Estimates from a network trained on simulations for known or invented materials.

## Ni(HF2)3 (space group P-1)
ML-r2SCAN+U shifted to the HSE06 gap results
ideal solar cell efficiency η (thickness L = 0.5 μm, direct absorption): 1.5 %

## C24H36Bi2O6S2 (space group P-1)
ML-r2SCAN+rVV10 shifted to the HSE06 gap results
ideal solar cell efficiency η (thickness L = 0.5 μm, direct absorption): 0.5 %

## ZrMg2O6 (zirconium magnesium oxide) (space group P-31m)
ML-r2SCAN+U+rVV10 shifted to the HSE06 gap results
ideal solar cell efficiency η (thickness L = 0.5 μm, direct absorption): 0.0 %

## Tl2Cu2PaS4 (thallium copper protactinium sulfide) (space group C2/m)
ML-r2SCAN shifted to the HSE06 gap results
ideal solar cell efficiency η (thickness L = 0.5 μm, direct absorption): 20.1 %

## MgMn(CN2)2 (space group R-3m)
ML-r2SCAN shifted to the HSE06 gap results
ideal solar cell efficiency η (thickness L = 0.5 μm, direct absorption): 0.1 %

## Ba2CaBiP (space group P4/mmm)
ML-r2SCAN+rVV10 shifted to the HSE06 gap results
ideal solar cell efficiency η (thickness L = 0.5 μm, direct absorption): 10.4 %

## Na2LiAgS2 (sodium lithium silver sulfide) (space group Ibam)
ML-r2SCAN shifted to the HSE06 gap results
ideal solar cell efficiency η (thickness L = 0.5 μm, direct absorption): 2.5 %

## Li6MoO6 (lithium molybdenum oxide) (space group R-3)
ML-r2SCAN shifted to the HSE06 gap results
ideal solar cell efficiency η (thickness L = 0.5 μm, direct absorption): 0.0 %

## Pb2AsSbS5 (space group Cmc21)
ML-r2SCAN shifted to the HSE06 gap + SOC results
ideal solar cell efficiency η (thickness L = 0.5 μm, direct absorption): 25.0 %

## Na12TmLu3Si8O28 (space group P-1)
ML-r2SCAN shifted to the HSE06 gap results
ideal solar cell efficiency η (thickness L = 0.5 μm, direct absorption): 0.0 %

## SrNa2ZrCl8 (strontium sodium zirconium chloride) (space group P-1)
ML-r2SCAN+rVV10 shifted to the HSE06 gap results
ideal solar cell efficiency η (thickness L = 0.5 μm, direct absorption): 0.0 %

## CaNa2F6 (calcium sodium fluoride) (space group C2/c)
ML-r2SCAN shifted to the HSE06 gap results
ideal solar cell efficiency η (thickness L = 0.5 μm, direct absorption): 0.0 %

## Sb2W3O12 (space group C2/c)
ML-r2SCAN+U shifted to the HSE06 gap results
ideal solar cell efficiency η (thickness L = 0.5 μm, direct absorption): 0.5 %

## SrZrGeO5 (space group P21/c)
ML-r2SCAN shifted to the HSE06 gap results
ideal solar cell efficiency η (thickness L = 0.5 μm, direct absorption): 0.0 %

## Cs2KCe3Cr6O24 (space group Cc)
ML-r2SCAN+U shifted to the HSE06 gap results
ideal solar cell efficiency η (thickness L = 0.5 μm, direct absorption): 13.9 %

## K3NiO2 (space group P42/mnm)
ML-r2SCAN shifted to the HSE06 gap results
ideal solar cell efficiency η (thickness L = 0.5 μm, direct absorption): 1.9 %

## MoO2H (space group Cmcm)
ML-r2SCAN+U shifted to the HSE06 gap results
ideal solar cell efficiency η (thickness L = 0.5 μm, direct absorption): 1.6 %

## LiLa(SeO3)2 (space group Pnma)
ML-r2SCAN shifted to the HSE06 gap results
ideal solar cell efficiency η (thickness L = 0.5 μm, direct absorption): 0.1 %

## Bi6H12CdBr8O8 (space group P-1)
ML-r2SCAN+rVV10 shifted to the HSE06 gap results
ideal solar cell efficiency η (thickness L = 0.5 μm, direct absorption): 0.5 %

## Bi3As2RhSe2O9 (space group I-4m2)
ML-r2SCAN shifted to the HSE06 gap results
ideal solar cell efficiency η (thickness L = 0.5 μm, direct absorption): 6.4 %

## Cs6Ce21S34F (space group C2/m)
ML-r2SCAN+rVV10 shifted to the HSE06 gap results
ideal solar cell efficiency η (thickness L = 0.5 μm, direct absorption): 17.9 %

## Tl2Pb3F8 (thallium lead fluoride) (space group P-1)
ML-r2SCAN+rVV10 shifted to the HSE06 gap results
ideal solar cell efficiency η (thickness L = 0.5 μm, direct absorption): 0.0 %

## C21H14BrFO2S (space group P-1)
ML-r2SCAN+rVV10 shifted to the HSE06 gap results
ideal solar cell efficiency η (thickness L = 0.5 μm, direct absorption): 1.5 %

## RbSeO3 (space group C2/c)
ML-r2SCAN shifted to the HSE06 gap results
ideal solar cell efficiency η (thickness L = 0.5 μm, direct absorption): 0.0 %